# Surrogate-model predictions (not first-principles results)

[ML-r²SCAN+rVV10] SrBiO(PO4) (C2): estimated band gap Eg = 3.70 eV